Estimated by a model fitted to DFT

| crystal | theory | remark | ideal work of separation [J/m²] |
|---|---|---|---|
| hexagonal PtSb(101̄1)/orthorhombic Ti₂Se(010) | ML-r2SCAN+rVV10 | - | 2.88 |
| cubic PtAl(100)/orthorhombic MoGe₂(101) | ML-r2SCAN+rVV10 | - | 2.66 |
| tetragonal NbP(001)/cubic V₃Si(100) | ML-r2SCAN+rVV10 | - | 5.24 |
| tetragonal FePt(001)/trigonal PtS₂(0001) | ML-r2SCAN+rVV10 | this method failed a lab check: work of separation | 2.32 |
| P4mm BaTiO3(110) on F-43m CuI(100) | ML-r2SCAN+rVV10 | - | 0.49 |
| cubic Ni(111)/orthorhombic TiGe₂(111) | ML-r2SCAN+rVV10 | - | 3 |
| cubic Rh(110)/hexagonal Ti(101̄1) | ML-r2SCAN+rVV10 | - | 6.21 |
| orthorhombic Cu₂SnTe₃(101)/orthorhombic ThS₂(001) | ML-r2SCAN+rVV10 | this method failed a lab check: work of separation | 0.76 |
| interface between W(110) and Sr-terminated orthorhombic perovskite-structured SrHfO₃(010) | ML-r2SCAN+rVV10 | this method failed a lab check: a work of adhesion's change between two substrates | 1.23 |
| tetragonal ZnF₂(100)/cubic KH(110) | ML-r2SCAN+rVV10 | - | 0.6 |
| Fddd TiSi2(010) on Cmc21 Si2N2O(010) | ML-r2SCAN+rVV10 | this method failed a lab check: work of separation | 2.3 |
| Fm-3m NiSi2(111) on Fm-3m ScN(100) | ML-r2SCAN+rVV10 | this method failed a lab check: work of separation | 1.63 |
| Pm-3m Sc3InN(100) on I4/mmm Y2BiO2(001) | ML-r2SCAN+rVV10 | - | 2.25 |
| hexagonal GaN(0001)A/cubic C(111) | ML-r2SCAN+rVV10 | - | 3.95 |
| Pm-3m LaPd3(110) on Fm-3m SrCl2(110) | ML-r2SCAN+rVV10 | this method failed a lab check: work of separation | 0.75 |
| cubic TiRe(110)/hexagonal AlB₂(101̄2) | ML-r2SCAN+rVV10 | - | 4.61 |